Rough figures, taken from calculations and perturbed at random.

Here the metastable (0/-) thermodynamic transition level below the conduction band edge for C on O's site next to Zr on Hf's site in monoclinic HfO2 (P21/c) is given by approximate HSE as 2.8 eV.
Method: approximate r²SCAN; property: energy of segregation per defect; structure: a Σ9(114) grain boundary in W with H at interstitial site 1 and C at interstitial site 3; value: about -1.74 eV.
The approximate r²SCAN prediction for the segregation energy from bulk In₀.₅Ga₀.₅P of silicon substituted for gallium or indium at the interface between In₀.₅Ga₀.₅P and the GaAs(001) substrate (at a coverage of 0.78 × 10¹⁴ atoms cm⁻²) is 0.05 eV.
Estimated segregation energy from bulk InP for silicon substituted for aluminum or indium at the interface between In₀.₅Al₀.₅As and the InP(001) substrate (at a coverage of 1.43 × 10¹⁴ atoms cm⁻²) (approximate HSE): 0.0 eV.
The approximate r²SCAN data give the minimum computed energy of the pair at 5.67 Å relative to the pair at its shortest separation (total charge 0) for the O(As)-Si(As) associate in GaAs as about 0.3 eV.
For the Σ19(331) Rh grain boundary (model 2, 3× cell) co-doped with H (interstitial site 2) and O (tight substitutional site), approximate r²SCAN gives the energy of segregation per defect as about -0.40 eV.
We report the approximate r²SCAN (2-/4-) thermodynamic transition level above the valence band edge for Ca on Zr's site next to Sr on Zr's site in monoclinic ZrO2 (P21/c) (remark: the host may rearrange around Ca_Zr–Sr_Zr(-2)) as 1.31 eV.
